Crystal; Symmetry; Functional; Bulk-to-shear modulus ratio
tetragonal ordered Hf₀.₅Ti₀.₅Tc; P4/mmm; ML-r2SCAN meta-GGA; 2.73
orthorhombic Ca₃Ni₄Ge₄; Immm; ML-r2SCAN meta-GGA; 2.18
monoclinic La₄GaTeO₂; P2/m; ML-r2SCAN+rVV10; 2.10
orthorhombic ErCu₄Al; Cmmm; ML-r2SCAN meta-GGA; 2.13
rhombohedral La₄MgCo₂; R-3m; ML-r2SCAN meta-GGA; 3.15
tetragonal TiV₆Ga₃Si₇; P4/mbm; ML-r2SCAN meta-GGA; 1.35
cubic SrSmAl₂Au₅; F-43m; ML-r2SCAN meta-GGA; 3.49
RuPdPtAl; F-43m; ML-r2SCAN meta-GGA; 3.31